* Mg3CdSe4 in P-43m: ML-r²SCAN static εr 7.3
* KBeF3 in P212121: ML-HSE06 estimated Eg 9.73 eV
* amorphous Al85Si8Fe7 oxide: ML-r2SCAN with HSE06's shift (remark: a learned potential made the glass; this method failed a lab check) estimated band gap energy by the Tauc method 4.56 eV
* Tl (0001)–WO3 (001) (monoclinic tungsten trioxide type) interface: ML-r2SCAN+rVV10 with HSE06 band edges electron barrier height 0.28 eV
* TiY2O5 in C2/c, no. 15: ML-r2SCAN+rVV10 elastic shear modulus 66 GPa
* Sr2PO3N in Pnma, no. 62: ML-r2SCAN+rVV10 formation energy -2.69 eV/atom
* CaLa2As2Te in P3m1, no. 156: ML-r2SCAN+rVV10 direction-averaged phonon thermal conductivity of the isotopically pure crystal at 300 K from the Boltzmann transport equation with r2SCAN 5.2 W/(m K)
* MgFeO2 in P2_1/c, no. 14: ML-r2SCAN+U+rVV10 average hole effective mass 11.1 m0
* In0.9375Ga0.0625As0.75P0.25/In0.125Al0.875As0.3125Sb0.6875, strained to GaSb (001): ML-HSE06 with spin–orbit coupling (remark: this method failed a lab check) CBM of In0.125Al0.875As0.3125Sb0.6875 relative to In0.9375Ga0.0625As0.75P0.25 1.18 eV
* PdTe2 on top of GaP (001): ML-r²SCAN interface energy E_int 0.69 J/m^2
* BiAsAu4 in I4_1/a, no. 88: ML-r²SCAN elastic shear modulus 16.6 GPa
* monolayer PtTe2 on Pt3Sn(111): ML-r2SCAN+rVV10 with HSE06 band edges (remark: this method failed a lab check) electron barrier height 0.86 eV